compound; symmetry; system; method; surface energy γ [J m⁻²]
Li2O4Te; P4_122; (100) face; ML-r2SCAN+rVV10; 0.90